Learned estimates of DFT results for known or invented materials (not simulated directly):

| crystal | space group | theory | result |
|---|---|---|---|
| In3W2O10 (indium tungsten oxide) | I222 | ML-DFT-r2SCAN | static dielectric constant ε0 33.3 |
| Hf3Ge3O10Se2 | P21/c | ML-DFT-HSE06 | predicted energy gap 3.04 eV |